{"compound": "MgZnGe2As4", "space_group": "I-4", "method": "ML-r2SCAN", "estimated energy band gap [eV]": 0.83}
{"compound": "K-Pt-Pb compound K6PtPb2", "space_group": "No. 166", "method": "ML-r²SCAN+rVV10", "estimated energy band gap [eV]": 0.00}
{"compound": "lithium chromium chloride (LiCr3Cl8)", "space_group": "No. 166", "method": "ML-r²SCAN+U+rVV10", "estimated energy band gap [eV]": 0.00}
{"compound": "La-Pt-In-Sn compound La2Pt3InSn4", "space_group": "No. 115", "method": "ML-r2SCAN", "estimated energy band gap [eV]": 0.00}
{"compound": "Y-Co-Cu-Ni compound YCo6Cu3Ni28", "space_group": "No. 166", "method": "ML-r2SCAN", "estimated energy band gap [eV]": 0.00}
{"compound": "YPb2SbO6", "space_group": "No. 15", "method": "ML-r²SCAN+rVV10", "estimated energy band gap [eV]": 3.20}
{"compound": "AlGaZnAs2S", "space_group": "No. 156", "method": "ML-r2SCAN", "estimated energy band gap [eV]": 1.44}
{"compound": "La3HfN4", "space_group": "R-3m", "method": "ML-r2SCAN", "estimated energy band gap [eV]": 0.00}
{"compound": "GaBr2F", "space_group": "No. 2", "method": "ML-r²SCAN+rVV10", "estimated energy band gap [eV]": 3.35}
{"compound": "Ti2TeS", "space_group": "No. 65", "method": "ML-r²SCAN+U", "estimated energy band gap [eV]": 0.00}
{"compound": "lanthanum aluminum telluride (La4AlTe3)", "space_group": "No. 221", "method": "ML-r²SCAN+rVV10", "estimated energy band gap [eV]": 0.00}
{"compound": "Hf-Cu-Sn compound Hf8Cu5Sn2", "space_group": "No. 65", "method": "ML-r2SCAN", "estimated energy band gap [eV]": 0.00}
{"compound": "Ac2TeSF2", "space_group": "P-3m1", "method": "ML-r2SCAN", "estimated energy band gap [eV]": 1.92}
{"compound": "calcium palladium copper germanide (Ca2Pd3CuGe4)", "space_group": "No. 38", "method": "ML-r2SCAN", "estimated energy band gap [eV]": 0.00}
{"compound": "Pd-Zn-Al compound PdZnAl", "space_group": "No. 62", "method": "ML-r2SCAN", "estimated energy band gap [eV]": 0.00}
{"compound": "AlTa4C2P", "space_group": "No. 187", "method": "ML-r2SCAN", "estimated energy band gap [eV]": 0.00}